Calculated results with some random noise added

| Formula | Symmetry | Case | Theory | Remark | Result |
|---|---|---|---|---|---|
| B4 OZn | - | sulfur at the oxygen position complexed with interstitial zinc | approximate hybrid DFT (HSE06) | - | binding energy (positive if they attract) (S_O(0) + Zn_i(+2) → S_O–Zn_i(+2)) 0.34 eV |
| zinc-blende InP | No. 216 | Ca_{i} migration, q=+2 | approximate DFT (r2SCAN) | - | migration barrier (in all three dimensions) 1.12 eV |
| θ-Al2O3 | No. 12 | vacancy-mediated scandium diffusion on the aluminum sublattice, q=-3 | approximate DFT (r2SCAN) | - | migration barrier (along [0 1 0]) 2.46 eV |
| β-Ga2O3 | No. 12 | chlorine at the oxygen position complexed with titanium at the gallium position | approximate hybrid DFT (HSE06) | - | binding energy (positive if they attract) (Cl_O(+1) + Ti_Ga(+1) → Cl_O–Ti_Ga(+2)) -0.97 eV |
| monoclinic O2Zr | No. 14 | lanthanum at the zirconium position complexed with titanium at the zirconium position | approximate hybrid DFT (HSE06) | the host may rearrange around La_Zr–Ti_Zr(+1); the host may rearrange around La_Zr–Ti_Zr(+2) | transition level above valence band (+2/+1) 0.42 eV |
| MoS2 | P63/mmc | Zn migration by the interstitial mechanism, bulk 2H, charge 0 | approximate hybrid DFT (HSE06) | - | migration barrier (within the (0 0 1) plane) 0.89 eV |
| beta-N4Si3 | No. 176 | carbon at the silicon position complexed with magnesium at the silicon position | approximate hybrid DFT (HSE06) | - | binding energy (positive if they attract) (C_Si(0) + Mg_Si(-2) → C_Si–Mg_Si(-2)) 0.23 eV |
| diamond cubic Si | - | substitutional platinum dopant complexed with a substitutional tin dopant | approximate hybrid DFT (HSE06) | - | binding energy (positive if they attract) (between neutral defects) 0.13 eV |
| indium gallium zinc oxide InGaZnO4 | No. 10 | hafnium at the indium position complexed with magnesium at the zinc position, an ordered alloy | approximate hybrid DFT (HSE06) | - | binding energy (positive if they attract) (Fermi level at the conduction band's bottom) 0.51 eV |
| zinc-blende GaSb | F-43m | Zn on Ga's site next to a vacancy of Sb | approximate hybrid DFT (HSE06) | v_Sb can rearrange into a lower defect | binding energy (positive if they attract) (Zn_Ga(-1) + v_Sb(+1) + 2 h⁺ → Zn_Ga–v_Sb(+2)) 0.81 eV |
| calcium fluoride CaF2 | No. 225 | lanthanum at the calcium position complexed with yttrium at the calcium position | approximate hybrid DFT (HSE06) | the host may rearrange around La_Ca–Y_Ca(0); the host may rearrange around La_Ca(-1) | binding energy (positive if they attract) (La_Ca(-1) + Y_Ca(+1) → La_Ca–Y_Ca(0)) 0.82 eV |
| 2H-AlN | - | aluminum–nitrogen divacancy | approximate hybrid DFT (HSE06) | - | transition level below conduction band (-1/-2) 3.25 eV |
| romarchite (OSn) | - | yttrium at the tin position complexed with yttrium at the tin position | approximate hybrid DFT (HSE06) | - | transition level below conduction band (+2/0) 0.51 eV |
| rhombohedral FOY | No. 166 | vacancy-mediated boron diffusion on the yttrium sublattice, q=-3 | approximate DFT (r2SCAN) | The lowest form's or the saddle's largest moves, in the smaller cell and then in HSE06, add up to over 0.8 Å, so HSE06's value is less sure | migration barrier (within the (0 0 1) plane) 2.99 eV |
| zircon-type HfO4Si | No. 141 | La_{i} migration, q=+3 | approximate DFT (r2SCAN) | - | migration barrier (along [0 0 1]) 1.91 eV |
| monoclinic HfO2 | No. 14 | nitrogen at the oxygen position complexed with silicon at the hafnium position | approximate hybrid DFT (HSE06) | - | binding energy (positive if they attract) (N_O(-1) + Si_Hf(0) → N_O–Si_Hf(-1)) 0.51 eV |
| α-quartz SiO2 | P3221 | C on Si's site next to interstitial Cu | approximate hybrid DFT (HSE06) | C_Si–Cu_i can rearrange into a lower defect | transition level above valence band (+1/0) 4.72 eV |
| bixbyite In2O3 | Ia-3 | Mg on In's site next to N on O's site | approximate hybrid DFT (HSE06) | the host may rearrange around Mg_In–N_O(+4) | binding energy (positive if they attract) (Mg_In(0) + N_O(+4) → Mg_In–N_O(+4)) 2.84 eV |
| zinc-blende SiGe | F-43m | P on Si's site next to P on Si's site, an ordered alloy | approximate hybrid DFT (HSE06) | P_Si–P_Si(+2) can rearrange into a lower defect; P_Si–P_Si can rearrange into a lower defect; P_Si(+1) can rearrange into a lower defect | binding energy (positive if they attract) (Fermi level at mid-gap) -0.36 eV |
| zinc-blende CdTe | No. 216 | Au_{i} migration, q=+1 | approximate DFT (r2SCAN) | - | migration barrier (in all three dimensions) 0.41 eV |
| ordered Hf0.5Zr0.5O2 | No. 7 | scandium at the hafnium position complexed with tungsten at the hafnium position, an ordered alloy | approximate hybrid DFT (HSE06) | - | binding energy (positive if they attract) (Sc_Hf(-1) + W_Hf(+1) → Sc_Hf–W_Hf(0)) 0.45 eV |
| BN | No. 216 | magnesium at the boron position complexed with oxygen at the nitrogen position | approximate hybrid DFT (HSE06) | at or just beyond a band edge in HSE06 | transition level above valence band (0/-2) 6.17 eV |
| zinc-blende AsB | No. 216 | Si_{i} migration, q=+2 | approximate DFT (r2SCAN) | In r2SCAN a form with the displaced host atom further from the guest, or the host further rearranged, lies up to 0.8 eV below the lowest compact form | migration barrier (in all three dimensions) 1.91 eV |
| LaAlO3 | R-3c | Co migration by the interstitial mechanism, rhombohedral, charge +1 | approximate DFT (r2SCAN) | At the highest saddle the closed shell isn't the lowest electronic state; If the spin changes on the way, to 2 unpaired electrons, the barrier in r2SCAN could be as low as 1.99 eV; If the spin changes on the way, to 2 unpaired electrons, the barrier in HSE06 could be as low as 1.74 eV | migration barrier (along [1 2 -1]) 2.96 eV |